compound & space group & method & electron effective mass [m_e] \\
\hline
YAl$_{11}$N$_{12}$ & Pmc2$_{1}$ & ML-HSE06 with spin-orbit coupling where it matters, over all directions & 0.36 \\
K$_{3}$Li$_{7}$Re$_{3}$Hg$_{2}$Cl$_{26}$ & P-31c & ML-r2SCAN+rVV10 & 10.5 \\
KLu$_{2}$O$_{2}$(PO$_{4}$) & C2/c & ML-DFT-r2SCAN & 0.50 \\
CsHfThBr$_{9}$ & P-1 & ML-r2SCAN+rVV10 & 9.5 \\
BaSr$_{2}$CaGe$_{2}$S$_{8}$ & P1 & ML-r2SCAN+rVV10 & 0.94 \\
Ba$_{3}$Na$_{2}$CdOsO$_{9}$ & Pm-3m & ML-HSE06 with spin-orbit coupling where it matters, over all directions & 1.27 \\
Na$_{2}$Mn(SbO$_{4}$)F & P2$_{1}$/c & ML-r2SCAN+U & 0.43 \\
TlBeScS$_{3}$ & Cmcm & ML-DFT-r2SCAN & 0.92 \\
KH2SeI & Pmma & ML-r2SCAN+rVV10 & 0.40 \\
TmTiO3 & Pnma & ML-r2SCAN+U & 2.71 \\
Np$_{2}$Sc$_{6}$SbS$_{15}$ & P-1 & ML-r2SCAN+rVV10 & 9.4 \\
Ag2CdI3Cl & Cm & ML-r2SCAN+rVV10 & 0.29 \\
KTiNb$_{4}$Sb$_{3}$O$_{20}$ & Pmna & ML-DFT-r2SCAN & 1.20 \\
N$_{8}$H$_{12}$Cl$_{2}$O$_{4}$ & P2$_{1}$/c & ML-r2SCAN+rVV10 & 5.9 \\
C$_{4}$H$_{4}$O$_{6}$Pb & P2$_{1}$2$_{1}$2$_{1}$ & ML-r2SCAN+rVV10 & 4.5 \\
GaLaSe3 & Cmc21 & ML-r2SCAN+rVV10 & 0.46 \\